| formula | space group | theory | E_f [eV atom⁻¹] |
|---|---|---|---|
| La-Rh-Al compound LaRh₂Al₂ | P2/m | ML-r2SCAN | -0.95 |